Approximate values from a learned model for known or invented materials.

Calculations on the interface of InxGa1−xAs (x = 0.5) with AlxGa1−xAs (x = 0.75) (substrate: Al0.5625Ga0.4375P(001)) with ML-HSE06 + SOC (remark: this method failed a lab check) yield an Ev(first layer) - Ev(second layer) of 0.6 eV. With ML-HSE06 + SOC, we obtain for the interface of In0.3125Ga0.6875As0.4375P0.5625 with InxAl1−xP (x = 0.1875) (substrate: GaP(001)) (remark: this method failed a lab check) an Ev(first layer) - Ev(second layer) of 0.9 eV. With ML-HSE06 + SOC, we obtain for the interface of GaSb with In0.25Al0.25Ga0.5As (substrate: InP(001)) (remark: this method failed a lab check) an Ev(first layer) - Ev(second layer) of 0.9 eV. Calculations on the interface of InAs1−xSbx (x = 0.375) with Zn0.625Mg0.375Se0.1875Te0.8125 (substrate: InAs(001)) with ML-HSE06 + SOC (remark: this method failed a lab check) yield an Ev(first layer) - Ev(second layer) of 0.9 eV. With ML-HSE06 + SOC, we obtain for the interface of In0.3125Al0.125Ga0.5625P with GaP1−xSbx (x = 0.6875) (substrate: GaAs(110)) (remark: this method failed a lab check) an Ev(first layer) - Ev(second layer) of -1.2 eV. With ML-HSE06 + SOC, we obtain for the interface of InxGa1−xAs (x = 0.0625) with AlxGa1−xAs (x = 0.625) (substrate: GaP(001)) (remark: this method failed a lab check) an Ev(first layer) - Ev(second layer) of 0.4 eV. With ML-HSE06 + SOC, we obtain for the interface of InxAl1−xAs (x = 0.6875) with Hg0.25Mg0.75S0.9375Te0.0625 (substrate: InP(001)) (remark: this method failed a lab check) an Ev(first layer) - Ev(second layer) of 1.2 eV. With ML-HSE06 + SOC, we obtain for In0.875Al0.125As/AlAs0.375Sb0.625 on InP(001) (remark: this method failed a lab check) an Ev(first layer) - Ev(second layer) of -0.1 eV.